Task: estimate the ML-r2SCAN result for the AcNb2O6 (102) surface (No. 62).
Answer: work function φ 2.77 eV